Estimates for ideal, clean interfaces

ML-estimated r²SCAN+rVV10 run on face-centered cubic Al(111) on a wurtzite CuI(0001)B substrate (remark: this method failed a lab check: work of separation) finished: work of separation (WoS) = 0.25 J m⁻²
ML-estimated r²SCAN+rVV10 run on tetragonal InBi(001) on a face-centered cubic Th(100) substrate finished: work of separation (WoS) = 1.59 J m⁻²
ML-estimated r²SCAN+rVV10 run on orthorhombic ZrGe2(021) on a tetragonal Cs2HgO2(101) substrate (remark: this method failed a lab check: work of separation) finished: work of separation (WoS) = 0.43 J m⁻²
ML-estimated r²SCAN+rVV10 run on Im-3m Nb(110) on I-42d CuAlS2(101) (remark: this method failed a lab check: work of separation) finished: work of separation (WoS) = 2.26 J m⁻²